rubidium vanadium oxide Rb4V2O7 [P-3m1], neutral O-site vacancy (v_O), in the oxygen-rich limit by ML-r²SCAN+U -> ΔEf 5.16 eV
rhombohedral Al2O3(01-12)/Cu2CdSiS4(010) interface by ML-r²SCAN+rVV10 (remark: this method failed a lab check) -> interfacial work of separation 0.58 J m-2
radium indium oxide RaInO3 [Pm-3m] by ML-r²SCAN, quasi-harmonic to first order -> mean linear thermal expansion coefficient at 300 K from r2SCAN 14.1 ×10⁻⁶ K⁻¹
gallium selenide [P63/mmc], F substitutional on Se (F_Se), at the chemical potential limit most favorable to the defect by ML-r²SCAN+rVV10 with HSE06 band edges (remark: further charges may be stable) -> defect formation energy E^f for a mid-gap Fermi level 1.66 eV
MgPtTeO6 [P6322] by ML-r²SCAN -> ion-clamped dielectric constant (r²SCAN) 4.63
KBr [F-43m], (110) surface by ML-r²SCAN+rVV10 -> valence band maximum below the vacuum level 6.21 eV
calcium titanium iridium oxide CaTi2IrO8 [Cmmm] by ML-r²SCAN, with HSE06's ε∞ -> ε(0) 84
cesium barium hafnium oxide Cs2BaHf2O6 [P21] by ML-r²SCAN -> estimated Eg 4.03 eV